Neural-network predictions

Formula	Symmetry	Case	Method	WF [eV]
DyIr2Ga2	P4/nmm, no. 129	(112) facet	ML-r2SCAN meta-GGA	4.3
Zr5Si3Pd	P63/mcm	(11-22) surface	ML-r2SCAN meta-GGA	3.8
Sn4PSe3	P2/c, no. 13	(100) facet	ML-DFT (PBEsol)	4.4
Ca2Zn5Fe2Ni4	I4/mmm, no. 139	(213) facet	ML-r2SCAN+rVV10	3.8